ML estimates for materials that may not exist (not calculations):

| Formula | Symmetry | Theory | Lowest plasmon [eV] |
|---|---|---|---|
| HfVInC | P6_3mc | ML-r²SCAN | 16.2 |
| NdZnSn | P6_3/mmc | ML-r²SCAN | 13.2 |
| ScNi3Ir6Ru | R-3m | ML-r²SCAN | 15.8 |
| ReMo3Au4N8 | P6_3mc | ML-r²SCAN | 14.4 |
| Y2Pd3Ga2 | C2/m | ML-r²SCAN | 12.9 |
| V2Ga3Ag2Rh2 | P4mm | ML-r²SCAN | 14.4 |
| ScCoGa5 | P4/mmm | ML-r²SCAN | 15.1 |
| BaCaCrCu | R3m | ML-r²SCAN+rVV10 | 7.8 |
| As2Ni3Si4 | Cmce | ML-r²SCAN | 20.3 |
| Sr2CoGe3 | P63/mmc | ML-r²SCAN | 13.6 |
| Mn2ZnPt | P4/mmm | ML-r²SCAN | 14.0 |
| InPdCuSi2 | I-4m2 | ML-r²SCAN | 16.0 |